Crystal; Symmetry; Theory; Result
titanium nickel tin (TiNiSn); F-43m, No. 216; ML-HSE06; predicted band gap 0.69 eV
Si₇Ge₄C₈; Pmn2₁, No. 31; ML-r²SCAN+rVV10; shear modulus 146 GPa